# Properties predicted by machine learning for possibly hypothetical materials (not simulated directly)

amorphous Co82P7Nb11 by ML-r2SCAN (remark: a learned potential made the glass) → density 8.7 g/cm³